Surrogate-model predictions

Within estimated r2SCAN+rVV10, cubic Laves phase YNi2(111) on rhombohedral boron(10-11) (remark: this method failed a lab check: work of separation) is found to have a work of separation (WoS) of 4.6 J m-2. Within estimated r2SCAN+rVV10, orthorhombic zirconium monosilicide (111) on tetragonal dicobalt boride (101) is found to have a work of separation (WoS) of 3.7 J m-2. Within estimated r2SCAN+rVV10, cubic aluminum arsenide (100) on cubic magnesium aluminate (100) is found to have a work of separation (WoS) of 3 J m-2. Within estimated r2SCAN+rVV10, R-3m PdCoO2(01-12) on P42/mnm IrO2(100) is found to have a work of separation (WoS) of 2.1 J m-2. CsCl-type TbZn(110) on cubic silver hexafluoroantimonate (110) was studied in estimated r2SCAN+rVV10 (remark: this method failed a lab check: work of separation), where its work of separation (WoS) equals 4.1 J m-2. Within estimated r2SCAN+rVV10, Pm-3m Ti3InN(100) on I-42m Cu2ZnSiTe4(001) (remark: this method failed a lab check: work of separation) is found to have a work of separation (WoS) of 2.5 J m-2. monoclinic tantalum ditelluride (20-1) on orthorhombic V6Si5(010) was studied in estimated r2SCAN+rVV10, where its work of separation (WoS) equals 1 J m-2. Within estimated r2SCAN+rVV10, P-3m1 Ta2C(10-10) on P63/mmc Re(0001) is found to have a work of separation (WoS) of 5.9 J m-2.